Approximate values: calculated results with some random noise added.

With exchange and correlation described by approximate HSE06 hybrid DFT, the transition level above valence band (0/-2) for yttrium incorporated on the hafnium sublattice next to aluminum incorporated on the hafnium sublattice (Y_Hf–Al_Hf) in hafnium dioxide (Pca2_1, #29) is 1.46 eV.
Evaluating the transition level above valence band (-1/-2) for C on O's site next to Zn on Ga's site in beta-Ga2O3 (C2/m) with approximate HSE06 hybrid DFT gives 4.33 eV.
Question: For lanthanum incorporated on the calcium sublattice next to lanthanum incorporated on the calcium sublattice (La_Ca–La_Ca) in calcium difluoride (Fm-3m, #225), what is the transition level above valence band (+1/0) in approximate PBE0? Answer: 8.67 eV.
Applied to a vacant oxygen site next to zirconium incorporated on the yttrium sublattice (Va_O–Zr_Y) in cubic yttrium(III) oxide, approximate PBE0 gives the transition level above valence band (+1/0) as about 5.24 eV.
For Y on Al's site next to interstitial O in α-Al2O3 (R-3c), the approximate HSE06 hybrid DFT transition level above valence band (+2/+1) is 0.2 eV.
The approximate HSE06 hybrid DFT number for the transition level above valence band (+2/+1) of yttrium incorporated on the hafnium sublattice next to scandium incorporated on the hafnium sublattice (Y_Hf–Sc_Hf) in monoclinic hafnium dioxide (P2_1/c, #14) (remark: the host may rearrange around Sc_Hf–Y_Hf(+2); the host may rearrange around Sc_Hf–Y_Hf(+1)) is about 0.01 eV.
The approximate r2SCAN meta-GGA result for the transition level above valence band (0/-1) of a vacant boron site (Va_B) in cubic boron monoarsenide is about 0.2 eV.
At the approximate HSE06 hybrid DFT level, the transition level above valence band (-1/-2) for a vacant nitrogen site next to yttrium incorporated on the aluminum sublattice (Va_N–Y_Al) in wurtzite aluminium nitride (P6_3mc, #186) is about 4.93 eV.
This section concerns magnesium incorporated on the silicon sublattice next to beryllium incorporated on the silicon sublattice (Mg_Si–Be_Si) in 4H-carborundum, whose transition level above valence band (-1/-2) in approximate HSE06 hybrid DFT is 1.20 eV.
This section concerns a substitutional zinc atom next to a substitutional germanium atom (Zn_Si–Ge_Si) in diamond cubic elemental silicon, whose transition level above valence band (-1/-2) in approximate r2SCAN meta-GGA is 0.8 eV.
Applied to Be on B's site next to a vacancy of B in BN (F-43m) (remark: Be_B–v_B(-3) may not be converged; Be_B–v_B can rearrange into a lower defect), approximate HSE06 hybrid DFT gives the transition level above valence band (-2/-3) as 3.17 eV.
If approximate HSE06 hybrid DFT is used for nitrogen incorporated on the oxygen sublattice next to fluorine incorporated on the oxygen sublattice (N_O–F_O) in hexagonal lanthanum(III) oxide (P-3m1, #164) (remark: F_O–N_O(+1) is lower with its parts further apart), the resulting transition level above valence band (+1/0) is about 1.96 eV.
